# Neural-network predictions (not calculations)

film of Er3Si5 on ZnS(110) / ML-r2SCAN / interface energy: -0.61 J/m²
Ru dissolved in Ir at 600 K / ML-r2SCAN / free energy of segregation to grain boundaries: -0.07 eV
La3SbS6 (space group Cmc2_1), hydrogen in an interstitial position, under the most favorable growth conditions for the defect / ML-r2SCAN+rVV10 with HSE06 band edges (remark: further charges may be stable) / formation energy with Fermi level in mid gap: 1.02 eV
C14H13N5OZn (space group P-1) / ML-r2SCAN+rVV10 / mean electron mass: 6.3 electron masses
CaNi2O4 (space group P-1) / ML-r2SCAN+U / energy of formation: -1.63 eV per atom
(11-20)-oriented AlRhO3 surface (space group R3c) / ML-r2SCAN / surface energy: 2.28 J/m²
film of ScIr on β-Ga2O3(-201) / ML-r2SCAN with HSE06 band edges (remark: this method failed a lab check) / electron barrier: -0.26 eV
VN(100)/antimonene monolayer / ML-r2SCAN+rVV10 / unrelaxed work of separation: 0.56 J/m²
FrRbPa2Te6 (space group Fm-3m) / ML-r2SCAN+rVV10 / energy of formation: -1.05 eV per atom
t-ZrO2(100) grown on tetragonal CdAs2(110) / ML-r2SCAN+rVV10 (remark: this method failed a lab check) / work of separation: 0.87 J/m²
amorphous silicon-sulfur (50 at.% Si and 50 at.% S) / an ML model of a learned potential / density: 2.08 g/cm³
Ba2PN3 (space group Cmcm) / ML-r2SCAN / predicted band gap: 1.69 eV
Tl2InBiSe4 (space group R-3m) / ML-HSE06 / predicted band gap: 0.52 eV
Mn3Mg2SbO6 (space group R-3c) / ML-r2SCAN+rVV10 / energy of formation: -2.09 eV per atom
Ca2CdS3 (space group Cc), sulfur vacancy, under the most favorable growth conditions for the defect / ML-r2SCAN+rVV10 with HSE06 band edges (remark: further charges may be stable) / formation energy with Fermi level in mid gap: 1.90 eV
(001)-oriented Be4Al7BO16 surface (space group P1), from the bulk band edges / ML-r2SCAN / ionization potential: 7.49 eV